Surrogate-model predictions

ML-r2SCAN run on HfO2 [Pca21], interstitial Mn with charge +1, polar orthorhombic finished: migration barrier = 2.39 eV
estimated HSE06 run on ZrO2 [P42/nmc], vacancy-mediated C_Zr (V_Zr partner) carrying total charge -4, tetragonal finished: migration enthalpy = 3.15 eV
estimated r2SCAN run on Si2N2O [Cmc21], diffusing Co interstitials [+2], orthorhombic finished: hopping barrier for long-range diffusion = 0.44 eV
ML-estimated HSE06 run on ZnTe [F-43m], interstitial S diffusion, zinc-blende, charge -2 finished: energy barrier for diffusion (excluding formation) = 1.23 eV
ML-r2SCAN run on ZrSiO4 [I41/amd], Fe_i with charge +2, zircon-type finished: long-range migration barrier = 0.48 eV
ML-estimated r2SCAN run on Ti, substitutional S on the Ti sublattice diffusing with a Ti vacancy, hcp finished: migration barrier = 1.16 eV
estimated r2SCAN run on orthorhombic YF3, diffusing Sn interstitials, q = +4 finished: activation energy for migration = 2.13 eV
ML-DFT (r2SCAN) run on SiC [P63mc], vanadium migration by the vacancy mechanism, 4H, on C's site, paired with a vacancy of C, charge +2 finished: migration barrier = 5.39 eV
ML-predicted r2SCAN run on fluorite CaF2, interstitial Co atom in charge state 0 finished: diffusion barrier = 1.05 eV
estimated r2SCAN run on β-Ga2O3, C_O + V_O complex in the +2 charge state finished: rate-limiting migration barrier = 2.33 eV
ML-predicted r2SCAN run on Sc2O3 [Ia-3], B migration by the vacancy mechanism, bixbyite, on Sc's site, paired with a vacancy of Sc, charge -3 finished: migration barrier = 2.21 eV
ML-predicted HSE06 run on GaP, Pt in interstitial configuration, q = +2, zinc-blende finished: migration energy = 1.08 eV